The magnesium–strontium anti-site defect pair in Sr$_{2}$MgP$_{2}$ [No. 36] (charge: 0) was studied in ML-r2SCAN+rVV10, where its formation energy of a close antisite pair equals 2.15 eV.
Within ML-r2SCAN+rVV10, CsRbGdLuO$_{4}$ [No. 51] is found to have a heat of formation of -2.92 eV per atom.